{"formula": "SiSbTeS glass (atomic ratio Si:Sb:Te:S = 11:13:7:69)", "xc": "ML-r2SCAN+D3", "remark": "a learned potential made the glass", "formation energy [eV/atom]": -0.22}
{"formula": "amorphous Sb66Mg34 oxynitride with 8% N", "xc": "ML-DFT-r2SCAN", "remark": "a learned potential made the glass", "formation energy [eV/atom]": -1.98}
{"formula": "amorphous Si96Sc4 oxynitride with 8% N", "xc": "ML-DFT-r2SCAN", "remark": "a learned potential made the glass", "formation energy [eV/atom]": -2.75}
{"formula": "Sn–Sr–Al–Y–O glass (11.6 at.% Sn, 10.8 at.% Sr, 10.4 at.% Al, 7.2 at.% Y and 60.2 at.% O)", "xc": "ML-DFT-r2SCAN", "remark": "a learned potential made the glass", "formation energy [eV/atom]": -2.86}
{"formula": "Si–Sc–O glass (27.9 at.% Si, 6.5 at.% Sc and 65.6 at.% O)", "xc": "ML-DFT-r2SCAN", "remark": "a learned potential made the glass", "formation energy [eV/atom]": -3.03}
{"formula": "Si–La–Ti–O glass (19.3 at.% Si, 14.3 at.% La, 2.1 at.% Ti and 64.3 at.% O)", "xc": "ML-DFT-r2SCAN", "remark": "a learned potential made the glass", "formation energy [eV/atom]": -3.30}
{"formula": "Si–La–Mg–O glass (23.7 at.% Si, 9.3 at.% La, 2.9 at.% Mg and 64.2 at.% O)", "xc": "ML-DFT-r2SCAN", "remark": "a learned potential made the glass", "formation energy [eV/atom]": -3.14}
{"formula": "Si–Al–Ta–Y–O–N glass (19.3 at.% Si, 14.2 at.% Al, 3.5 at.% Ta, 2.4 at.% Y, 36.9 at.% O and 23.6 at.% N)", "xc": "ML-DFT-r2SCAN", "remark": "a learned potential made the glass", "formation energy [eV/atom]": -2.24}
{"formula": "GaSiTeSe glass (atomic ratio Ga:Si:Te:Se = 6:5:51:38)", "xc": "ML-r2SCAN+D3", "remark": "a learned potential made the glass", "formation energy [eV/atom]": -0.05}
{"formula": "amorphous La74Si16Sc10 oxide", "xc": "ML-DFT-r2SCAN", "remark": "a learned potential made the glass", "formation energy [eV/atom]": -3.47}
{"formula": "Te–Al–Sr–O glass (23.6 at.% Te, 7.6 at.% Al, 5.1 at.% Sr and 63.7 at.% O)", "xc": "ML-DFT-r2SCAN", "remark": "a learned potential made the glass", "formation energy [eV/atom]": -1.97}
{"formula": "Si–Mg–Sc–Y–O glass (19.1 at.% Si, 6.4 at.% Mg, 6 at.% Sc, 6 at.% Y and 62.5 at.% O)", "xc": "ML-DFT-r2SCAN", "remark": "a learned potential made the glass", "formation energy [eV/atom]": -3.19}
{"formula": "SiTeSe glass (atomic ratio Si:Te:Se = 41:41:18)", "xc": "ML-r2SCAN+D3", "remark": "a learned potential made the glass", "formation energy [eV/atom]": -0.09}
{"formula": "amorphous Y42Mg27As17Ta14 oxide", "xc": "ML-DFT-r2SCAN", "remark": "a learned potential made the glass", "formation energy [eV/atom]": -3.11}
{"formula": "amorphous Si22Te73Se5", "xc": "ML-r2SCAN+D3", "remark": "a learned potential made the glass", "formation energy [eV/atom]": 0.02}
{"formula": "amorphous Ge25Ga7Si10Se58", "xc": "ML-r2SCAN+D3", "remark": "a learned potential made the glass", "formation energy [eV/atom]": -0.29}
{"formula": "La–Si–Al–O glass (17.8 at.% La, 10.2 at.% Si, 9.9 at.% Al and 62 at.% O)", "xc": "ML-DFT-r2SCAN", "remark": "a learned potential made the glass", "formation energy [eV/atom]": -3.40}
{"formula": "La–Si–Mg–O–N glass (26.7 at.% La, 11 at.% Si, 4.7 at.% Mg, 39.8 at.% O and 17.9 at.% N)", "xc": "ML-DFT-r2SCAN", "remark": "a learned potential made the glass", "formation energy [eV/atom]": -2.70}
{"formula": "Si–Ti–Al–O–N glass (30.8 at.% Si, 3.8 at.% Ti, 3.4 at.% Al, 37.2 at.% O and 24.8 at.% N)", "xc": "ML-DFT-r2SCAN", "remark": "a learned potential made the glass", "formation energy [eV/atom]": -2.11}
{"formula": "GeSiTeSe glass (atomic ratio Ge:Si:Te:Se = 21:10:3:66)", "xc": "ML-r2SCAN+D3", "remark": "a learned potential made the glass", "formation energy [eV/atom]": -0.22}
{"formula": "GaSeS glass (atomic ratio Ga:Se:S = 20:37:43)", "xc": "ML-r2SCAN+D3", "remark": "a learned potential made the glass", "formation energy [eV/atom]": -0.25}
{"formula": "Al–Si–Sc–O glass (22.7 at.% Al, 11 at.% Si, 4.2 at.% Sc and 62.2 at.% O)", "xc": "ML-DFT-r2SCAN", "remark": "a learned potential made the glass", "formation energy [eV/atom]": -3.12}
{"formula": "GaSbSe glass (atomic ratio Ga:Sb:Se = 23:25:52)", "xc": "ML-r2SCAN+D3", "remark": "a learned potential made the glass", "formation energy [eV/atom]": -0.36}
{"formula": "GeSiSe glass (atomic ratio Ge:Si:Se = 17:10:73)", "xc": "ML-r2SCAN+D3", "remark": "a learned potential made the glass", "formation energy [eV/atom]": -0.20}